Machine-learning estimates, not calculations

According to surrogate HSE06, P substituting for Hf next to a Sr_Hf substitution in polar orthorhombic HfO2 (remark: shallow levels aren't counted) has a transition level above valence band (-3/-5) of 5.41 eV.

According to surrogate HSE06, a germanium atom occupying a hafnium site beside fluorine in place of one oxygen atom in Hf0.5Zr0.5O2 in hafnia's polar orthorhombic form, with Hf and Zr in alternate (001) planes (remark: shallow levels aren't counted) has a location of ε(+1/-1) above the valence band edge of 4.01 eV.

At the surrogate HSE06 level, the first-neighbour pair formed by one Sn atom in place of a host Zr atom and the Ba_Zr substitutional defect in monoclinic ZrO2 (space group P21/c) (remark: shallow levels aren't counted) shows a transition level above valence band (+1/0) of 0.65 eV.

At the ML-predicted HSE06 level, a B_Si substitution next to a Cr_C substitution in 3C-SiC (remark: shallow levels aren't counted) shows a (+1/0) level measured from the valence band maximum of 1.65 eV.